A fitted model's guesses for possibly hypothetical materials.

compound, space group, case, method, remark, result
KNaLiP7, "Pbca, No. 61", -, ML-DD-r2SCANH with spin-orbit coupling, -, estimated energy band gap 3.27 eV
amorphous Fe83Sr17 oxynitride with 15% N, -, -, ML-r2SCAN with HSE06's shift, a learned potential made the glass; this method failed a lab check, estimated optical band gap (Tauc) 3.51 eV
Na2TaNbS4, "P-6m2, No. 187", (0001) face, ML-r2SCAN, -, surface energy γ 0.73 J m-2
Au4Zn3, "I4/mmm, No. 139", -, ML-r2SCAN, -, intraband plasma frequency 8.05 eV